A fitted model's guesses for real and hypothetical materials.

Li2Ba2US6 [C2/m] by ML-r²SCAN shifted to the HSE06 gap → n at 589 nm 2.50
Sn2CuZn24Y9 [P-3m1] by ML-r²SCAN → imaginary part of the interband dielectric function at 3 eV 14.0